# Learned estimates of DFT results for materials that may not exist (not simulated directly)

[ML-r2SCAN] titanium bismuth boride Ti5BiB8 [P-6m2, #187]: predicted band gap = 0.00 eV
[ML-r2SCAN] YMg2In3 [P63/mmc]: bare plasma frequency ωpl = 4.72 eV
[ML-r2SCAN with HSE06 band edges] AlNbO4 [C2/m], O vacancy (remark: further charges may be stable): trap level Et − Ev (0/−1) = 4.54 eV
[ML-r2SCAN] (HfO2)0.614(Sc2O3)0.114(Al2O3)0.09(BaO)0.181 glass (remark: a learned potential made the glass): total dielectric constant (electronic + ionic) = 16.2
[ML-r2SCAN+rVV10] amorphous Ge48In15Se37 (remark: a learned potential made the glass): energy of formation from the elements = -0.15 eV/atom
[ML-r2SCAN with HSE06 band edges] lithium europium yttrium fluoride Li2EuYF8 [I-4, #82], fluorine vacancy defect (v_F), under the most favorable growth conditions for the defect (remark: further charges may be stable): formation energy with the Fermi level at midgap = -0.76 eV
[ML-r2SCAN] hafnium titanium boride Hf2TiB2 [R-3m, #166]: compression modulus = 157 GPa
[ML-HSE06 + spin-orbit coupling] junction between GaAs1−xPx (x = 0.375) and AlxGa1−xAs (x = 0.9375), (001) orientation, at the in-plane lattice constant of In0.6875Ga0.3125As (remark: this method failed a lab check): CBO (Al0.9375Ga0.0625As − GaAs0.625P0.375) = 0.28 eV